Estimates, from a fitted model

ML-estimated characteristic Debye temperature [K]
TaNiAs: 319
Ba2CuTe0.51Se0.49O6: 337
CuRh2: 408
hexagonal YSnGe (P63mc, #186): 282
Ga2Mo5P: 404
KAs2Au2: 180
Fe0.0645Mn2.0855Ir5B2: 299
HfZn: 276
Fe3Zn2: 367
In0.61Pb0.39: 104
YAsSi: 377
TbCdNiO4: 366
PbV: 233
BaCu2P2: 307
HfV2Ge4: 403
AuCaCu5: 285